A fitted model's guesses (not calculations).

amorphous Ga oxynitride with 37% N by ML-hybrid DFT (HSE06) (remark: a learned potential made the glass) => estimated gap with tail states 3.1 eV
HgxMg1−xS (x = 0.5)/Si1−xGex (x = 0.6875) interface on InP(001) by ML-HSE06+SOC (remark: this method failed a lab check) => conduction band offset ΔE_c (positive if lower in Hg0.5Mg0.5S) 0.2 eV
tetragonal ordered Ti0.8Zr0.2Ir (space group P4/mmm, no. 123) by ML-DFT (r2SCAN) => ω_p 4.7 eV
ZrSi2 (010)/RbAgO (101) by ML-r²SCAN+rVV10 with HSE06 band edges (remark: this method failed a lab check) => n-SBH 0.5 eV
amorphous SiO2/HfO2 stack with an oxide layer whose cations are 50% europium and 50% lanthanum by ML-DFT (r2SCAN) (remark: a learned potential made the glass; this method failed a lab check; the HfO2 is largely crystalline) => change in threshold voltage -0.55 V
Cu (100)/ZrSe2 monolayer contact by ML-r²SCAN+rVV10 => unrelaxed work of separation W_sep 1.1 J m⁻²
tetragonal Cs3K2Rb10Si3Pd2F35 (space group P4/mbm, no. 127) by ML-hybrid DFT (HSE06) => estimated bandgap 4.0 eV
trigonal CaNi2O3 (space group P-3m1, no. 164) by ML-r²SCAN+U => electron effective mass 2.4 m0